ML-r2SCAN meta-GGA predicts that Zn₃In₉Ni₄Pd₂N₉ (No. 189) has a density of states at the Fermi energy of 0.222 per eV per atom.